- WRhGe [Imm2]: ML-r2SCAN modulus of elasticity in shear 106 GPa
- SrCaB5O9Cl·H2O [P1]: ML-r2SCAN (remark: without LO-TO splitting) ω_max(Γ) 3524 cm-1